compound, theory, remark, density (d) [g/cm^3]
"arsenic-tellurium-selenium glass (56 at.% As, 29 at.% Te and 15 at.% Se)", ML-r2SCAN+rVV10, a learned potential made the glass, 5.03
(Hf0.53Zr0.43Si0.04)O2 glass, ML-r2SCAN+rVV10, a learned potential made the glass, 7.51
amorphous Ta44Co42Si14 oxide, ML-r2SCAN+rVV10, a learned potential made the glass, 6.26
Ga-Zn-O glass (cation ratio Ga:Zn = 66:34), ML-r2SCAN+rVV10, a learned potential made the glass, 5.27
"cobalt-iron-zinc-tellurium glass (37 at.% Co, 22 at.% Fe, 18 at.% Zn and 23 at.% Te)", ML-r2SCAN, a learned potential made the glass, 7.51
(Al0.88Ga0.12)2O3 glass, ML-r2SCAN+rVV10, a learned potential made the glass, 3.45
"yttrium-tellurium-selenium glass (2 at.% Y, 12 at.% Te and 86 at.% Se)", ML-r2SCAN+rVV10, a learned potential made the glass, 4.47
Si20.4Al14.6Zr1.5O59.8N3.8 glass, ML-r2SCAN+rVV10, a learned potential made the glass, 2.70
Ba-La-O glass (cation ratio Ba:La = 70:30), ML-r2SCAN+rVV10, a learned potential made the glass, 5.60
Pb-Zr-O glass (cation ratio Pb:Zr = 53:47), ML-r2SCAN+rVV10, a learned potential made the glass, 6.90
amorphous Zn57N22Si21 oxide, ML-r2SCAN+rVV10, a learned potential made the glass, 4.36
(La0.81Y0.11Al0.08)2O3 glass, ML-r2SCAN+rVV10, a learned potential made the glass, 5.94
Si20.2Ti11.3La8.4Zr2.1O14.5N43.5 glass, ML-r2SCAN+rVV10, a learned potential made the glass, 4.33
Al-Ta-Ti-O glass (cation ratio Al:Ta:Ti = 61:32:7), ML-r2SCAN+rVV10, a learned potential made the glass, 5.25
amorphous S74Ti26 oxide, ML-r2SCAN+rVV10, a learned potential made the glass, 3.14
W/Mg-doped HfO2 glass (15 cation % W and 4 cation % Mg), ML-r2SCAN+rVV10, a learned potential made the glass, 8.58
"zirconium-germanium-antimony glass (54 at.% Zr, 5 at.% Ge and 41 at.% Sb)", ML-r2SCAN+rVV10, a learned potential made the glass, 6.70
Si-Hf-W-O glass (cation ratio Si:Hf:W = 48:38:14), ML-r2SCAN+rVV10, a learned potential made the glass, 5.11
"non-crystalline iron-cobalt-boron (77 at.% Fe, 17 at.% Co and 6 at.% B)", ML-r2SCAN, a learned potential made the glass, 7.74
amorphous Zr81Si19 oxynitride with 14% N, ML-r2SCAN+rVV10, a learned potential made the glass, 4.99
Hf-W-Ti-Pb-O glass (cation ratio Hf:W:Ti:Pb = 53:23:14:10), ML-r2SCAN+rVV10, a learned potential made the glass, 7.57
Zn-In-Zr-O glass (cation ratio Zn:In:Zr = 39:36:25), ML-r2SCAN+rVV10, a learned potential made the glass, 6.05
(Te0.69Si0.31)O2 glass, ML-r2SCAN+rVV10, a learned potential made the glass, 4.73
Si37.1Ba4.1O20N38.8 glass, ML-r2SCAN+rVV10, a learned potential made the glass, 3.20